Surrogate-model predictions

tetragonal TiSb2(101) on a tetragonal ZrAl3(101) substrate | ML-r2SCAN+rVV10 | work of separation: 1.97 J/m2
cubic SrTe(100) on a cubic YPtSb(100) substrate | ML-r2SCAN+rVV10 | work of separation: 1.26 J/m2
baddeleyite-type ZrO2(111)–Re(0001) interface | ML-r2SCAN+rVV10 (remark: this method failed a lab check: a work of adhesion's change between two substrates) | work of separation: 1.61 J/m2
Pm-3m NdZn(100) on P63mc CdSe(10-10) | ML-r2SCAN+rVV10 (remark: this method failed a lab check: work of separation) | work of separation: 1.63 J/m2
tetragonal TiAl(101) on an orthorhombic La3TaO7(110) substrate | ML-r2SCAN+rVV10 (remark: this method failed a lab check: work of separation) | work of separation: 1.58 J/m2
cubic ErAs(100) on a trigonal Ba3MgNb2O9(01-11) substrate | ML-r2SCAN+rVV10 (remark: this method failed a lab check: work of separation) | work of separation: 1.79 J/m2
orthorhombic Ti2Se(010) on a hexagonal Lu(0001) substrate | ML-r2SCAN+rVV10 | work of separation: 2.96 J/m2
R-3m RbHoO2(0001) on P-6m2 InSe(0001) | ML-r2SCAN+rVV10 | work of separation: 0.28 J/m2
orthorhombic Cr3C(001) on a tetragonal Ba2SnO4(001) substrate | ML-r2SCAN+rVV10 (remark: this method failed a lab check: work of separation) | work of separation: 1.62 J/m2
hexagonal PdTe(0001) on a cubic GaSb(110) substrate | ML-r2SCAN+rVV10 (remark: this method failed a lab check: work of separation) | work of separation: 1.21 J/m2
tetragonal BaTe3(100) on a tetragonal Ba2ZnN2(101) substrate | ML-r2SCAN+rVV10 | work of separation: 0.45 J/m2
Al-ended Ti3AlC2(0001)–Al(001) interface | ML-r2SCAN+rVV10 (remark: this method has passed no lab check, and failed one on pairs that react) | work of separation: 2.26 J/m2
Pm-3m MgAu(111) on Pm-3m YB6(110) | ML-r2SCAN+rVV10 | work of separation: 2.31 J/m2
rhombohedral LaCuO3(01-12) on a cubic VIr3(100) substrate | ML-r2SCAN+rVV10 | work of separation: 5.75 J/m2
tetragonal NbAs(001) on a cubic LiCl(100) substrate | ML-r2SCAN+rVV10 (remark: this method failed a lab check: work of separation) | work of separation: 1.01 J/m2
Ir(111) on N-ended Ta2N(−12−11) (ε-Fe2N structure) | ML-r2SCAN+rVV10 (remark: this method has passed no lab check, and failed one on pairs that react) | work of separation: 4.37 J/m2